Please note that all values here are machine-learned estimates of the indicated method's results, not actual calculations or measurements. Some random noise has been added.

The entry for a dopant-vacancy complex of composition Sn3V in diamond cubic silicon (Fd-3m, no. 227) with the S_i defect attached records the ML-estimated HSE06 attachment energy (one extra neutral interstitial joining a neutral cluster, positive if bound) as 3.63 eV.
The work of separation after relaxation obtained with ML-estimated r2SCAN+rVV10 for the Cu(111)/Ta₃N₅(011) boundary decorated with 0.78 ML of oxygen (remark: this method failed its lab check) is 1.41 J m⁻².
Q: What is the ML-estimated r2SCAN+rVV10 film-substrate work of separation (including relaxation, with the impurity remaining on the surface where it is more stable) for the TiN(001)/TiB(210) interface after the addition of aluminum at a dose of 1.3e15 cm^-2 (remark: this method has passed no lab check, and failed one on pairs that react)? A: 1.59 J m⁻².
For the interface between Co(0001) and PdCoO₂(01-12) containing 7.3e14 fluorine atoms per square centimetre (remark: this method has passed no lab check, and failed one on pairs that react), the work of separation (relaxed, with the impurity staying on whichever surface gives the lower energy) at the ML-estimated r2SCAN+rVV10 level of theory is about 0.8 J m⁻².
The E_bind (neutral defects, > 0 is attractive) that ML-estimated HSE06 assigns to a substitutional carbon impurity paired with a substitutional cadmium impurity in diamond cubic silicon (Fd-3m) is 0.6 eV.
